Q: What does ML-HSE06 give for amorphous Al48Ho19Si17La16 oxide (remark: a learned potential made the glass)?
A: The predicted band gap including tail states is 5.4 eV.

Task: estimate the ML-r2SCAN+U and HSE06 result for As2 La1 Mn1 O8 (Cmmm).
Answer: electronic dielectric constant 4.0

Q: What does ML-HSE06+SOC give for the Ge–GaAs1−xSbx (x = 0.6875) heterointerface on GaAs(001) (remark: this method failed a lab check)?
A: The barrier height for electrons going from Ge to GaAs0.3125Sb0.6875 is 0.1 eV.

Q: What does ML-HSE06+SOC give for In0.0625Al0.9375N/Al0.0625Ga0.9375N on ZnO(0001) (remark: this method failed a lab check)?
A: The barrier height for electrons going from In0.0625Al0.9375N to Al0.0625Ga0.9375N is -0.9 eV.